All results below come from a machine-learned surrogate that estimates what the named method would give; none is a calculation or measurement. Some random noise has been added.

For a monovacancy with one Zn and one Be substituted in its first shell in Ge (Fd-3m) (remark: all defects neutral), the total vacancy-dopant binding energy at the ML-predicted HSE06 level of theory is about 1.9 eV.
Within ML-predicted HSE06, the binding energy (separated minus paired, all defects neutral) for a defect pair in SiGe, ordered as zinc blende (the real alloy is random) with the Si monovacancy next to W occupying one Ge site comes to 2.20 eV.
The value we adopt for the ML-predicted HSE06 interstitial-to-cluster binding energy of the complex formed when interstitial O joins a cluster of three S substituted next to a vacancy in Ge (remark: all defects neutral) is 1.0 eV.
The pair binding energy obtained with ML-predicted HSE06 for an extra Cr atom between lattice sites with substitutional Y as its nearest neighbour in Si (Fd-3m) (remark: all defects neutral) is about 2.1 eV.
Within the ML-predicted HSE06 approximation, the defect-pair binding energy for an extra Cr atom between lattice sites adjacent to an interstitial Ru atom in Si (Fd-3m) (remark: all defects neutral) takes the value 0.9 eV.
Q: What is the ML-predicted HSE06 trapping energy (energy released when the neutral cluster binds one more neutral interstitial) for a vacant site bordered by two Zn in substitutional positions in silicon with an interstitial vanadium atom attached? A: about 2.2 eV.
ML-predicted HSE06 cluster binding energy (isolated neutral vacancy and dopants minus the neutral cluster) for a vacancy with one Bi and one Se on neighbouring lattice sites in germanium: about 3.6 eV.
Within the ML-predicted HSE06 approximation, the neutral-pair binding energy for an extra N atom between lattice sites adjacent to S at a site normally held by Si in Si takes the value 1.39 eV.
The short answer is that the ML-predicted HSE06 pairing energy (isolated neutral defects minus neutral pair, positive if bound) for substitutional Re on the Si site as a nearest neighbour of a single As atom replacing Si in SiGe is 1.50 eV.
For a system consisting of a single Ag interstitial immediately neighbouring a substitutional Sb atom in Ge (remark: all defects neutral), the ML-predicted HSE06 pair binding energy is 0.3 eV.
The ML-predicted HSE06 value of the neutral-state binding energy for one Ag atom in place of a host Si atom and Zr at an interstitial site in adjacent positions in the SiGe, ordered as zinc blende (the real alloy is random) lattice is about 2.39 eV.
The ML-predicted HSE06 prediction for the binding energy (neutral pair relative to its separate neutral parts, positive if bound) of silicon containing interstitial Cu and Cu occupying one Si site as nearest neighbours is 1.68 eV.
With ML-predicted HSE06, the interstitial trapping energy (energy before capture minus energy after, neutral charge states throughout) for silicon containing an extra Ag atom between lattice sites attached to a vacancy whose nearest neighbours include one Be is 4.5 eV.
The short answer is that the ML-predicted HSE06 binding energy (energy released when two neutral defects form a neutral pair) for an extra Cu atom between lattice sites adjacent to one Ta atom in place of a host Si atom in SiGe, ordered as zinc blende (the real alloy is random) is 1.3 eV.
The table lists the ML-predicted HSE06 pair binding energy (neutral charge states, negative if unbound) for an extra Cu atom between lattice sites in the first coordination shell of Sn occupying one Si site in silicon as -0.52 eV.
